ML estimates for possibly hypothetical materials (not simulated directly):

## tetragonal WO$_3$(001)/orthorhombic CdP$_2$(110) interface, fit 2
ML-r2SCAN+rVV10 results
interface dipole (ID): 1.6 eV

## rhombohedral ZnGeO$_3$(0001)/rhombohedral Ba$_3$As$_2$O$_8$(0001) interface
ML-r2SCAN+rVV10 results
interface dipole (ID): 1.8 eV